Surrogate-model predictions

At the ML-predicted r2SCAN+rVV10 level, I-4 Zr3Te(100) on C2/c Cu6Sn5(110) shows a work of separation (WoS) of 2.66 J/m².